Surrogate-model predictions

{"formula": "Fddd TiGe2(111) on I4/mmm NbPd3(001)", "xc": "ML-estimated r²SCAN+rVV10", "work of separation (WoS) [J/m²]": 3.47}
{"formula": "cubic Laves phase LuIr2(110) on a rhombohedral LaAlO3(11-20) substrate", "xc": "ML-estimated r²SCAN+rVV10", "remark": "this method failed a lab check: work of separation", "work of separation (WoS) [J/m²]": 1.9}
{"formula": "Be(0001)/spinel-type MgGa2O4(001)", "xc": "ML-estimated r²SCAN+rVV10", "remark": "this method failed a lab check: a work of adhesion's change between two substrates", "interfacial cleavage energy [J/m²]": 0.64}
{"formula": "body-centered cubic K(110) on a cubic FeRh(100) substrate", "xc": "ML-estimated r²SCAN+rVV10", "work of separation (WoS) [J/m²]": 1.28}
{"formula": "cubic SrHg(111) on a rhombohedral Sb2Te3(0001) substrate", "xc": "ML-estimated r²SCAN+rVV10", "remark": "this method failed a lab check: work of separation", "work of separation (WoS) [J/m²]": 0.97}
{"formula": "cubic Laves phase ScNi2(100) on a tetragonal Ba2ZnN2(001) substrate", "xc": "ML-estimated r²SCAN+rVV10", "remark": "this method failed a lab check: work of separation", "work of separation (WoS) [J/m²]": 2.03}
{"formula": "CsCl-type HoRh(110) on a body-centered cubic Li(100) substrate", "xc": "ML-estimated r²SCAN+rVV10", "work of separation (WoS) [J/m²]": 1.67}
{"formula": "Pm-3m LaB6(111) on Fd-3m LiGa(111)", "xc": "ML-estimated r²SCAN+rVV10", "work of separation (WoS) [J/m²]": 1.13}